Approximate values from a learned model for possibly hypothetical materials (not first-principles results)

ML-r2SCAN+rVV10 gives the interface between Al (001) and Ca-ended orthorhombic perovskite-structured CaZrO3 (010) an interlayer distance at the interface of 2.36 angstrom.
ML-DFT-r2SCAN predicts that lithium aluminum boride (LiAlB14) (space group Imma) has a phonon contribution to the Helmholtz free energy (T = 200 K) of 118.4 meV atom⁻¹.
ML-DFT-r2SCAN gives the Th-Sc-Co compound ThSc2Co9 (space group R-3m) a width of the photon-energy range with hyperbolic dispersion of 0.000 eV.
ML-r2SCAN shifted to the HSE06 gap gives K3PuO4(OH)2 (space group Fdd2) an optical birefringence at 589 nm of 0.070.